Task: estimate the ML-r²SCAN result for TlGeSbO₆ in P312.
Answer: electron effective mass 0.186 mₑ

Task: estimate the ML-r²SCAN+U result for PbBiFeWO₆ in Imm2.
Answer: electron effective mass 1.22 mₑ